K2Pd3P2 (space group P4/mmm, no. 123) / ML-r²SCAN / G-modulus 17.4 GPa
Ga4SnSb2Te (space group I-42m), interstitial H / an ML model of the study of a defect (r2SCAN+rVV10, against HSE06's band edges) (remark: further charges may be stable) / formation energy of the defect with the Fermi level at mid-gap, under growth conditions that favour it 1.76 eV
SrRu2O6 (space group P-31m), (0001) surface, from the bulk band edges / ML-HSE / ionization energy 4.70 eV
P31c Ge3N4(10-10) on Fm-3m GeTe(100) / ML-r2SCAN+rVV10 with HSE06 band edges / valence band discontinuity ΔEv (positive if higher in Ge3N4) -2.14 eV
AlOs gate electrode on amorphous ZrO2 / ML-r²SCAN (remark: a learned potential made the glass) / work of separation with slabs frozen at the interface geometry 2.73 J/m^2
LiTa3Cu2Ag6Te4S8 (space group Pmn21, no. 31) / ML-r2SCAN+rVV10 / predicted band gap 1.35 eV
GaP1−xSbx (x = 0.8125)/InxAl1−xAs (x = 0.375) heterostructure, (001) orientation, at the in-plane lattice constant of GaAs / ML-HSE06 with spin–orbit coupling (remark: this method failed a lab check) / valence band discontinuity ΔEv (positive if higher in GaP0.1875Sb0.8125) 1.12 eV
V6Si7Pd5 (space group Cmm2, no. 35) / ML-r²SCAN / formation energy per atom -0.51 eV per atom
YAu3Zn2(11-24) surface (space group P63/mmc, no. 194) / ML-RPBE / DFT (RPBE) adsorption energy for C* 3.37 eV
Pmc21 AlGaN2(100) [wurtzite (11-20)] on I41/amd HfSiO4(101) / ML-r2SCAN+rVV10 (remark: this method failed a lab check) / interfacial work of separation 1.74 J/m^2
BaSrLaGaO6 (space group P-1), (1-12) surface / ML-r2SCAN+rVV10 / ionization energy 4.93 eV
Pm3Th3TlAsC5 (space group P-1, no. 2) / ML-GGA-PBEsol (remark: 4f levels left out) / predicted band gap 0.00 eV
FeAs2O4 (space group C2, no. 5) / ML-r2SCAN+U (remark: without LO-TO splitting) / highest Γ-point phonon frequency 802 1/cm
Ti2NbIn(111) surface (space group Fm-3m, no. 225) / ML-GGA-PBEsol / E_vac − EF 4.11 eV
V4MoSi5 (space group P4/mmm, no. 123) / ML-r²SCAN / G-modulus 123 GPa
KSc2AgSe4 (space group P-3m1, no. 164) / ML-HSE / predicted band gap 1.91 eV